Neural-network predictions for known or invented materials

MoLaCa2O5N (Cmc2_1) by ML-DFT-r2SCAN => electronic permittivity 3.76
Sr4ScThY2 (Pm) by ML-DFT-r2SCAN => shear modulus 13.1 GPa